Within an ML model of a dielectric-dependent hybrid + SOC, the β-Ga1.25Al0.75O3/β-Ga1.75In0.25O3 heterojunction on β-In0.25Ga1.75O3(010) (remark: this method failed a lab check) is found to have a valence band offset (β-Al0.75Ga1.25O3 relative to β-In0.25Ga1.75O3) of 0.08 eV.

Within an ML model of a dielectric-dependent hybrid + SOC, the β-AlGaO3/β-Al0.25In0.25Ga1.5O3 heterojunction on β-Ga2O3(001) (remark: this method failed a lab check) is found to have a conduction band offset (β-Al0.25In0.25Ga1.5O3 relative to β-AlGaO3) of -0.89 eV.

Within ML-DFT-r2SCAN, palladium iridium sulfide (Pd2IrS2) (Ibam, no. 72) is found to have a modulus of elasticity in shear of 51 GPa.

Within ML-r2SCAN+U, potassium cerium niobium oxide (K3CeNb2O8) (Aem2, no. 39) is found to have an electron effective mass of 0.72 m_e.

Within ML-r2SCAN+rVV10, 1L-PdSe2 on a ruthenium (10-11) electrode is found to have an ideal work of separation (unrelaxed) of 4.43 J/m².

Within ML-DFT-HSE06, lithium copper titanium oxide (Li2CuTiO4) (C2/m, no. 12) is found to have a clamped-ion dielectric permittivity ε(∞) of 4.43.

Within ML-r2SCAN+rVV10, cubic silicon (100) on top of tetragonal thallium tetrafluoroaluminate (001) (remark: this method failed a lab check) is found to have an ideal work of separation (W_sep) of 0.34 J/m².

Cr3Sr2Ba4Sb3O18 (Pmma, no. 51) was studied in ML-r2SCAN+U, where its B0 equals 162 GPa.

Within ML-DFT-PBEsol, LaAcPb6 intermetallic (P4/mmm, no. 123) is found to have an intrinsic resistivity at 300 K of 28.6 μΩ cm.

Within ML-DFT-HSE06, SnGe2O6 (C2/c, no. 15) is found to have an estimated energy gap of 4.30 eV.

Within ML-DFT-r2SCAN, Ge4SiSb3 (R3m, no. 160) is found to have a B0 of 39.2 GPa.

The (0001) face of magnesium manganese oxide (MgMnO3) (R-3, no. 148) (from the bulk band edges) was studied in ML-r2SCAN+U, where its ionization energy equals 5.98 eV.